Estimated by a model fitted to DFT

Formula	Method	Remark	Result
NbIr(101) on top of LaBi(100)	ML-predicted r2SCAN+rVV10	-	work of separation (WoS) 2.18 J m⁻²
Fm-3m LaH2(111) on P63/mmc Os(0001)	ML-predicted r2SCAN+rVV10	-	work of separation (WoS) 2.98 J m⁻²
Pt(111) on top of Sm2O2S(0001)	ML-predicted r2SCAN+rVV10	this method failed a lab check: work of separation	work of separation (WoS) 1.58 J m⁻²
Re(0001) coating on TiN(001) (rock salt structure)	ML-predicted r2SCAN+rVV10	this method has passed no lab check, and failed one on pairs that react	interfacial cleavage energy 2.41 J m⁻²
InI(010) on top of AlF3(01-12)	ML-predicted r2SCAN+rVV10	-	work of separation (WoS) 0.2 J m⁻²
Al(111) on top of A15 W(111)	ML-predicted r2SCAN+rVV10	-	work of separation (WoS) 4.85 J m⁻²
I4/mmm TiH2(101) on P3221 SiO2(10-10)	ML-predicted r2SCAN+rVV10	this method failed a lab check: work of separation	work of separation (WoS) 2.26 J m⁻²
ThGe(100) on top of FeAl6(100)	ML-predicted r2SCAN+rVV10	-	work of separation (WoS) 1.82 J m⁻²
Pm-3m PrCd(100) on Pm-3m NbO(100)	ML-predicted r2SCAN+rVV10	-	work of separation (WoS) 2.4 J m⁻²
YCuS2(100) on top of YCuO2(11-20)	ML-predicted r2SCAN+rVV10	-	work of separation (WoS) 1.26 J m⁻²
HfRu(111) on top of VIr3(111)	ML-predicted r2SCAN+rVV10	-	work of separation (WoS) 4.75 J m⁻²
Zr2Se(100) on top of NiAl(111)	ML-predicted r2SCAN+rVV10	-	work of separation (WoS) 2.4 J m⁻²
BaSnO3(110) on top of XeF4(10-2)	ML-predicted r2SCAN+rVV10	-	work of separation (WoS) 2.35 J m⁻²
Pt(111) coating on TaSi2(0001) (C40 structure)	ML-predicted r2SCAN+rVV10	this method has passed no lab check, and failed one on pairs that react	interfacial cleavage energy 4.52 J m⁻²
P213 CoSi(110) on Pnma IrSi(101)	ML-predicted r2SCAN+rVV10	-	work of separation (WoS) 3.32 J m⁻²
V2AlC(10-10) on top of ScSi(010)	ML-predicted r2SCAN+rVV10	-	work of separation (WoS) 1.71 J m⁻²